Predictions of a model fitted to DFT for possibly hypothetical materials (not calculations):

At the ML-r²SCAN level, monoclinic La1 O8 Tl1 W2 (C2/m) shows a bulk modulus of 83 GPa. According to ML-r2SCAN+rVV10, InAsF6 (R-3) has a bulk modulus of 20 GPa.